Estimates from a network trained on simulations for known or invented materials (not calculations):

[ML-r²SCAN+rVV10] Ta8Se9 (Cmme, No. 67): shear modulus = 42.7 GPa
[ML-r²SCAN] MnGa3Pt2Ca2 (Cm, No. 8): shear modulus = 34.2 GPa